Q: What does ML-r²SCAN give for a neutral K vacancy in KInO2 in R-3m (K-rich)?
A: The defect formation enthalpy ΔHf is 4.01 eV.

Task: estimate the ML-r²SCAN+rVV10 with HSE06 band edges result for a hexagonal ScAl3C3(0001)/cubic K2Pt(110) heterostructure, coincidence cell 2.
Answer: valence band lineup (ScAl3C3 measured from K2Pt) 1.56 eV

Task: estimate the ML-r²SCAN result for Sr2CaHf3O9 in Pnma.
Answer: B0 166 GPa

Q: What does ML-r²SCAN+rVV10 with HSE06 band edges give for a tetragonal CaCrO4(101)/hexagonal CdSe(10-10) heterostructure?
A: The valence band lineup (CaCrO4 measured from CdSe) is -2.27 eV.

Q: What does ML-r²SCAN give for Cu2ZnSiSe2Te2 in P-4m2?
A: The high-frequency dielectric constant ε∞ is 9.6.

Task: estimate the ML-r²SCAN result for VZn9AuC4 in Pm-3m.
Answer: resistivity ρ at 300 K 34.8 μΩ cm

Task: estimate the ML-r²SCAN+rVV10 result for orthorhombic SiSe2(010) on top of tetragonal ZnSnAs2(100) (remark: this method failed a lab check).
Answer: ideal work of separation 0.21 J m⁻²

Q: What does ML-r²SCAN+rVV10 with HSE06 band edges give for TiC(100)/1L α-In2Se3 (tetrahedral In down) (remark: this method failed a lab check)?
A: The φBn is 0.55 eV.

Task: estimate the ML-r²SCAN+rVV10 result for a-Si0.84Mg0.1Ge0.06O1.9 (remark: a learned potential made the glass).
Answer: modulus of elasticity 68 GPa

Q: What does ML-r²SCAN+U+rVV10 on a learned potential's paths give for Cl migration by the vacancy mechanism in CuCl2 in R-3m (charge: -1, path: the easiest)?
A: The migration energy is 0.67 eV.

Q: What does ML-r²SCAN give for a single barium impurity atom in body-centered cubic Nb?
A: The solution energy E_sol (elemental solute reference) is 4.03 eV.

Q: What does ML-r²SCAN give for SrSnNb2O8 in C2/m?
A: The static dielectric constant is 9.8.